Machine-learning estimates, not calculations

ML-HSE06 hybrid DFT predicts that interstitial vanadium (V, which isn't a vacancy) next to interstitial vanadium (V, which isn't a vacancy) in diamond cubic Si (space group Fd-3m) has a binding energy (positive if they attract) (Fermi level at the valence band's top) of -0.17 eV.
ML-estimated HSE06 hybrid DFT gives Sc on Ga's site next to interstitial Mn in wurtzite GaN (space group P63mc) a binding energy (positive if they attract) (Sc_Ga(0) + Mn_i(+2) → Sc_Ga–Mn_i(+2)) of 0.31 eV.
surrogate HSE06 hybrid DFT gives a substitutional Li impurity at the Zn site paired with a substitutional Be impurity at the In site in IGZO (space group #10) (alloy in an ordered configuration) a binding energy (positive if they attract) (Be_In(-1) + Li_Zn(-1) → Be_In–Li_Zn(-2)) of -0.27 eV.
ML-predicted HSE06 hybrid DFT predicts that a substitutional Zr impurity at the In site paired with a substitutional Sb impurity at the In site in CuAu-type InGaAs2 (alloy in an ordered configuration) has a binding energy (positive if they attract) (between neutral defects) of -0.33 eV.
estimated HSE06 hybrid DFT predicts that a substitutional P impurity at the Ge site paired with a substitutional B impurity at the Si site in zinc-blende SiGe (space group #216) (alloy in an ordered configuration) has a binding energy (positive if they attract) (B_Si(-1) + P_Ge(+1) → B_Si–P_Ge(0)) of 0.3 eV.
ML-predicted HSE06 hybrid DFT gives Cd on Hf's site next to interstitial C in HfO2 (space group Pca21) a binding energy (positive if they attract) (between neutral defects) of 5.73 eV.
ML-HSE06 hybrid DFT predicts that the Ni interstitial paired with a substitutional Cl impurity at the O site in theta-alumina (space group #12) has a binding energy (positive if they attract) (Cl_O(+1) + Ni_i(+2) → Cl_O–Ni_i(+3)) of -0.93 eV.
surrogate HSE06 hybrid DFT gives interstitial Cl next to interstitial Fe in β-Ga2O3 (space group C2/m) a binding energy (positive if they attract) (Cl_i(+1) + Fe_i(+2) → Cl_i–Fe_i(+3)) of -0.4 eV.
surrogate HSE06 hybrid DFT gives a substitutional Hf impurity at the Ti site paired with a substitutional C impurity at the O site in tetragonal strontium titanate (space group #140) a binding energy (positive if they attract) (C_O(-1) + Hf_Ti(0) → C_O–Hf_Ti(-1)) of -0.24 eV.
ML-HSE06 hybrid DFT gives Sb on Hf's site next to interstitial Co in HfSiO4 (space group I41/amd) a binding energy (positive if they attract) (Sb_Hf(+1) + Co_i(+2) → Sb_Hf–Co_i(+3)) of -0.92 eV.
ML-HSE06 hybrid DFT gives a substitutional Sb impurity at the Zn site paired with a substitutional Li impurity at the Zn site in zincite (zinc oxide) a binding energy (positive if they attract) (Li_Zn(-1) + Sb_Zn(+1) → Li_Zn–Sb_Zn(0)) of 0.63 eV.
estimated HSE06 hybrid DFT gives a substitutional Sn impurity at the Si site paired with a substitutional P impurity at the N site in β-silicon nitride (space group #176) a binding energy (positive if they attract) (between neutral defects) of 0.18 eV.